# ML estimates for known or invented materials (not first-principles results)

Calculations on monoclinic RuTeCl (C2/m) with ML-r²SCAN+rVV10 yield a mean electron mass of 1.16 m_e.
With ML-r²SCAN+rVV10, we obtain for monoclinic Si₃N (C2/m) an energy of formation of -0.34 eV/atom.
With ML-r²SCAN+rVV10, we obtain for Si-Ti glass (22 at.% Ti, balance Si, ρ = 2.223 g/cm³) (remark: a learned potential made the glass) a Young's modulus of 118 GPa.
With ML-RPBE, we obtain for monoclinic CuCa₂InW₄O₁₆(100) surface (C2) an adsorption energy of OH by RPBE of 0.51 eV.
With ML-r²SCAN with HSE06 band edges, we obtain for F_Se in tetragonal BiAl₂Se₄ (P4/nnc) (remark: further charges may be stable) a transition level above valence band (+1/0) of 1.98 eV.
Calculations on the AlPO₄(0001)/SnSe(010) [Cmcm] interface with ML-r²SCAN+rVV10 (remark: this method failed a lab check) yield a work of separation of 0.86 J/m².
With ML-r²SCAN+rVV10, we obtain for the CoSi₂(110)/single-layer MoSSe (Se side down) contact a unrelaxed work of separation of 0.59 J/m².
Calculations on the S–Mg antisite pair in monoclinic MgSO₃·5H₂O (Cm) (charge: 0) with ML-r²SCAN yield an energy to exchange two nearby atoms of 3.75 eV.
With ML-r²SCAN+U and HSE06, we obtain for Sr2Fe2GeO7 (P21) a static permittivity of 10.5.
Calculations on Gaᵢ in cubic GaSb (F4̄3m) with ML-DD-RSH-CAM (remark: further charges may be stable) yield a transition level above valence band (+1/0) of 0.97 eV.
With ML-HSE06, we obtain for S-Ge-Ga-Se glass (32 at.% Ge, 12 at.% Ga and 12 at.% Se, balance S) (remark: a learned potential made the glass) a predicted gap without tail states of 2.40 eV.
Calculations on monoclinic BiVO₄(010) contacted by TiN(100) with ML-r²SCAN+rVV10 with HSE06 band edges (remark: this method failed a lab check) yield an electron barrier of 0.20 eV.